- CaGeTe2 in Pmn2_1, #31: ML-r2SCAN+rVV10 bulk modulus K 38.7 GPa
- Sn7Ta2Ca7O26 in P-6m2, #187: ML-r2SCAN+rVV10 bulk modulus K 141 GPa